Approximate values: calculated results with some random noise added.

We report the approximate r²SCAN energy of vacancy formation for Ta migration by the vacancy mechanism in Ir (Fm-3m, fcc, on Ir's site, paired with a vacancy of Ir) as 1.26 eV.
Method: approximate r²SCAN; property: energy of vacancy formation; structure: In migration by the vacancy mechanism in Ru (P63/mmc, hcp, on Ru's site, paired with a vacancy of Ru); value: about 3.2 eV.
For the energy of vacancy formation for Cr migration by the vacancy mechanism in Ti (P63/mmc, hcp, on Ti's site, paired with a vacancy of Ti), the approximate r²SCAN value is about 2.3 eV.
Approximate r²SCAN | copper-vacancy-assisted migration of copper-site tungsten in Cu | energy of vacancy formation | about 1.36 eV
The table lists the approximate r²SCAN energy of vacancy formation for nickel-vacancy-assisted migration of nickel-site zinc in Ni as 1.2 eV.
The entry for copper-vacancy-assisted migration of copper-site rhenium in Cu (remark: The lowest form has the vacancy as far from the guest as the definition allows, so they may repel, and be kept together only by the definition) records the approximate r²SCAN energy of vacancy formation as 1.02 eV.
In the case of tantalum-vacancy-assisted migration of tantalum-site magnesium in bcc Ta, the energy of vacancy formation from approximate r²SCAN is 2.4 eV.
The approximate r²SCAN energy of vacancy formation for niobium-vacancy-assisted migration of niobium-site manganese in Nb is about 2.56 eV.
